Values estimated by a neural network for materials that may not exist.

* BaCa7 (space group Fm-3m): ML-DFT (r2SCAN) average sound speed v_avg 2.33 km s⁻¹
* Sc3CO2 (space group Immm): ML-DFT (r2SCAN) Fermi velocity vF (rms) 6.93 ×10⁵ m/s
* Zn(NH₃)₂Bi₄ (space group #2): ML-r²SCAN+SOC r2SCAN gap with SOC 0.31 eV
* MnIrTeZn (space group F-43m): ML-DFT (r2SCAN) absorptive part ε2 of the complex permittivity for 633 nm light 13.9